{"formula": "Al(001) on InTaO4(−111) (wolframite structure)", "xc": "ML-r²SCAN+rVV10 with HSE06 band edges", "electron barrier [eV]": 1.26}